Values estimated by a neural network for known or invented materials.

ZnLiNO4(001) surface (No. 95) by ML-r2SCAN meta-GGA => offset of occupied surface levels above the VB edge 0.379 eV
AgMnS2O8(10-1) surface (No. 12) by ML-r2SCAN meta-GGA => offset of occupied surface levels above the VB edge 0.164 eV